{"formula": "Al2 Ge1 O6 Sr1", "sg": "R-3, rhombohedral", "xc": "ML-r2SCAN", "static εr": 9.4}
{"formula": "BaRhTeO6", "sg": "P312", "xc": "ML-r²SCAN, with HSE06's ε∞", "static εr": 10.3}
{"formula": "Ge2 Li2 O5", "sg": "Ccc2, orthorhombic", "xc": "ML-r2SCAN", "static εr": 6.12}
{"formula": "La1 O5 Sc1 Sr2", "sg": "P2_12_12_1, orthorhombic", "xc": "ML-r2SCAN", "static εr": 21.2}
{"formula": "As1 La1 O1 Zn1", "sg": "Cmcm, orthorhombic", "xc": "ML-r²SCAN+U and HSE06", "static εr": 25.3}
{"formula": "Al1 In1 S8 Sb2", "sg": "P-3, trigonal", "xc": "ML-r2SCAN", "static εr": 13.9}
{"formula": "O9 Sr1 Ti4", "sg": "Pmmn, orthorhombic", "xc": "ML-r2SCAN", "static εr": 32.9}
{"formula": "As1 P1 Rh1", "sg": "P2_1/c, monoclinic", "xc": "ML-r2SCAN", "static εr": 27.9}
{"formula": "La2Sc4Mo9O36", "sg": "Imm2", "xc": "ML-r²SCAN0", "static εr": 10.1}
{"formula": "Cd1 Ga2 O7 Y2", "sg": "Pnnm, orthorhombic", "xc": "ML-r2SCAN", "static εr": 14.7}
{"formula": "S3 Sb2", "sg": "Pnma, orthorhombic", "xc": "ML-r²SCAN+rVV10", "static εr": 70}
{"formula": "Fe2GaV3O12", "sg": "P63/m", "xc": "ML-r²SCANh", "static εr": 11.4}